monolayer ZrS3 on VTe2 by ML-r²SCAN+rVV10 with HSE06 band edges (remark: this method failed a lab check) -> Schottky barrier height for electrons 0.27 eV
single-layer MoSSe (Se side down)/Sn(100) by ML-r²SCAN+rVV10 with HSE06 band edges (remark: this method failed a lab check) -> Schottky barrier height for electrons 0.84 eV
single-layer WSi2N4/Zn(10-10) by ML-r²SCAN+rVV10 with HSE06 band edges (remark: this method failed a lab check) -> Schottky barrier height for electrons 1.17 eV
single-layer PtTe2/TiSe2 by ML-r²SCAN+rVV10 with HSE06 band edges (remark: this method failed a lab check) -> Schottky barrier height for electrons 0.98 eV
monolayer WSi2N4 on TaC(100) by ML-r²SCAN+rVV10 with HSE06 band edges (remark: this method failed a lab check) -> Schottky barrier height for electrons 0.39 eV
single-layer PbI2/Ru(10-11) by ML-r²SCAN+rVV10 with HSE06 band edges (remark: this method failed a lab check) -> Schottky barrier height for electrons 0.38 eV
single-layer MoSSe (S side down)/Al(100) by ML-r²SCAN+rVV10 with HSE06 band edges (remark: this method failed a lab check) -> Schottky barrier height for electrons 0.39 eV
single-layer SnS/In(001) by ML-r²SCAN+rVV10 with HSE06 band edges (remark: this method failed a lab check) -> Schottky barrier height for electrons 0.81 eV
single-layer Bi2Te3/PdTe2 by ML-r²SCAN+rVV10 with HSE06 band edges (remark: this method failed a lab check) -> Schottky barrier height for electrons -0.37 eV
single-layer MoTe2/TaS2 by ML-r²SCAN+rVV10 with HSE06 band edges (remark: this method failed a lab check) -> Schottky barrier height for electrons 1.43 eV
single-layer Bi2Te3/Zn(0001) by ML-r²SCAN+rVV10 with HSE06 band edges (remark: this method failed a lab check) -> Schottky barrier height for electrons -0.67 eV
single-layer WS2/Nb(110) by ML-r²SCAN+rVV10 with HSE06 band edges (remark: this method failed a lab check) -> Schottky barrier height for electrons 0.78 eV
single-layer MoSi2N4/Rh(110) by ML-r²SCAN+rVV10 with HSE06 band edges (remark: this method failed a lab check) -> Schottky barrier height for electrons 0.21 eV
single-layer TiS3/Ca2N by ML-r²SCAN+rVV10 with HSE06 band edges (remark: this method failed a lab check) -> Schottky barrier height for electrons 0.13 eV
single-layer MoS2/Mo(100) by ML-r²SCAN+rVV10 with HSE06 band edges (remark: this method failed a lab check) -> Schottky barrier height for electrons 0.79 eV
single-layer GeS/PdTe2 by ML-r²SCAN+rVV10 with HSE06 band edges (remark: this method failed a lab check) -> Schottky barrier height for electrons 1.44 eV